# Predictions of a model fitted to DFT

ML-HSE06 run on triclinic manganese chromium tungsten oxide (MnCrWO6) [#2] finished: predicted electronic band gap = 2.35 eV